1. GeNb3(PO4)6 [R3]: ML-HSE06 predicted Eg 0.69 eV
2. ZnGaPS [Pmm2], interstitial P: ML-HSE06 (remark: further charges may be stable) (−/0) thermodynamic transition level above the valence band edge 1.20 eV
3. β-Al0.25In0.25Ga1.5O3/β-Al0.75Ga1.25O3 on β-Al0.5In0.5GaO3(010): an ML model of a dielectric-dependent hybrid+SOC (remark: this method failed a lab check) CBO (second layer relative to the first layer) 0.67 eV
4. (20-1)-oriented K3MoO7P surface [C2/m, monoclinic]: ML-r2SCAN valence band maximum below the vacuum level 5.10 eV
5. Re(0001) on Ga2O3(0001) (corundum structure): ML-r²SCAN+rVV10 with HSE06 band edges n-SBH 1.62 eV
6. F5Rh [Pbcm, orthorhombic], neutral F vacancy defect (VF), fluorine-rich environment: ML-r²SCAN+U+rVV10 energy of formation 1.64 eV
7. LaMnO [Cmce, orthorhombic]: ML-r2SCAN shear modulus 38.5 GPa
8. B2Fe3Mn [Fmm2, orthorhombic]: ML-r2SCAN electron-phonon resistivity at 300 K 35.3 μΩ·cm
9. amorphous indium-gallium-arsenic-tellurium (21 at.% In, 10 at.% Ga, 11 at.% As and 58 at.% Te): ML-r²SCAN+rVV10 (remark: a learned potential made the glass) formation energy per atom (E_form) -0.21 eV per atom
10. BBaCsO3 [P2_1/c, monoclinic]: ML-HSE06 predicted Eg 5.05 eV
11. amorphous Mg-Si-La-O (cation ratio Mg:Si:La = 41:42:17): ML-r2SCAN (remark: a learned potential made the glass) formation energy per atom (ΔEf) -3.10 eV per atom
12. Fe3IrNi7TaTi3 [P-4m2, tetragonal]: ML-r2SCAN K0 203 GPa
13. ordered GeSb0.25As1.75 [Pmc2_1, orthorhombic]: ML-r²SCAN+rVV10 effective mass of a hole (m*h) 0.50 m0
14. GaN(000-1) covered by HfAl3: ML-r2SCAN specific interfacial energy -0.44 J m⁻²
15. Sn3(NO4)F3 [P1], F and O on each other's sites, charge: 0: ML-r2SCAN energy cost of swapping two nearby atoms 0.65 eV
16. a-SiO2/a-HfO2 (oxide layer: 75% Ga + 25% Ti): ML-r2SCAN (remark: a learned potential made the glass; this method failed a lab check; the HfO2 is largely crystalline) threshold voltage shift ΔVth 0.108 V